# Estimates from a network trained on simulations for possibly hypothetical materials (not first-principles results)

According to ML-r²SCAN+rVV10 with HSE06 band edges, the rhombohedral NaN3(01-12)/monoclinic LaNbO4(110) heterojunction, coincidence cell 3 has a valence band offset (NaN3 relative to LaNbO4) of 0.47 eV.

At the ML model of a learned potential level, non-crystalline (SiO2)0.726(Ta2O5)0.274 shows a ρ_mass of 4.20 g/cc.

At the ML-r²SCAN+rVV10 level, SrMg3Te9P4Se3 (No. 14) shows an incompressibility of 25.8 GPa.

According to ML-r²SCAN, LiBiO2(001) surface (No. 15) (from the bulk band edges) has a VBM depth below vacuum of 4.56 eV.

According to ML-r²SCAN with HSE06 band edges, an As-on-S antisite defect in In5As3S3 (No. 25) (in the growth that favours it most) (remark: further charges may be stable) has a defect formation energy with EF halfway between the VBM and CBM of 0.77 eV.

According to ML-DD-RSH-CAM, the O vacancy in Mg3MoO6 (No. 148) (remark: further charges may be stable) has a charge-state transition level (+/0) referenced to the VBM of 4.69 eV.

At the ML-r²SCAN level, HfZr3As2P2 (P3m1) shows an incompressibility of 137 GPa.

At the ML-r²SCAN level, amorphous Mo84Sr8P8 oxide (remark: a learned potential made the glass) shows an εs of 12.1.

At the ML-r²SCAN+rVV10 with HSE06 band edges level, Pnma LaYO3(001) on F-43m InP(110) shows a valence band offset (LaYO3 relative to InP) of -1.92 eV.

At the ML-HSE06 level, N on S's site in Ba3CeVS6 (R-3c) (remark: further charges may be stable) shows a charge-state transition level (0/-) referenced to the VBM of 0.78 eV.

At the ML-r²SCAN level, Mg6AuGa2 (No. 189) shows a plasma frequency of 5.51 eV.

At the ML-RPBE level, KTlRe2O8(11-1) surface (No. 2) shows a RPBE ΔE_ads(*N) of 2.95 eV.

At the ML-r²SCAN+rVV10 level, non-crystalline (ZnO)0.65(SnO2)0.26(SiO2)0.09 (remark: a learned potential made the glass) shows a mass density ρm of 5.65 g/cc.

At the ML-r²SCAN+rVV10 level, P-3m1 Ta2C(0001) on I222 Ag2BaSnS4(001) (remark: this method failed a lab check) shows a work of separation (WoS) of 2.76 J m⁻².

At the ML-r²SCAN level, MgNb2B6 (No. 191) shows a predicted energy band gap of 0.00 eV.

At the ML-r²SCAN level, Al2FeNiP3O13 (No. 50) shows a shear modulus G of 67 GPa.

At the ML-r²SCAN+rVV10 level, Ru(NH3)4(HSO3)2 (No. 15) shows an electron effective mass of 1.80 mₑ.

At the ML-r²SCAN with HSE06's shift level, non-crystalline Si0.38Y0.31Al0.31O1.519N0.114 (remark: a learned potential made the glass; this method failed a lab check) shows a predicted Tauc band gap of 5.63 eV.

At the ML-r²SCAN level, VNi6Co (No. 139) shows a predicted energy band gap of 0.00 eV.

According to ML-r²SCAN, Ti5Co8Sc2In5 (No. 164) has a shear modulus G of 67 GPa.

At the ML-r²SCAN level, Mo8NP3As3 (No. 166) shows a plasma frequency of 3.25 eV.

At the ML-r²SCAN level, a dilute Ru impurity in iridium (No. 225) shows a solution energy E_sol (elemental solute reference) of -0.16 eV.

At the ML-r²SCAN level, LiBeN (No. 14) shows a formation energy per atom of -0.99 eV/atom.

At the ML-r²SCAN+rVV10 level, amorphous Ag64Se36 (remark: a learned potential made the glass) shows an energy of formation of -0.06 eV/atom.